Machine-learning estimates, not calculations

formula & functional & work of separation [J/m²] \\
\hline
InTe(100) grown on NbIr(101) & surrogate r²SCAN+rVV10 & 1.88 \\
Pm-3m BaNbO3(111) on Pm-3m ZrIr3(111) & surrogate r²SCAN+rVV10 & 4.63 \\
AuSn$_4$(010) grown on LaRh(010) & surrogate r²SCAN+rVV10 & 1.98 \\
P3121 AlPO4(10-10) on P21/c TaON(100) & surrogate r²SCAN+rVV10 & 1.43 \\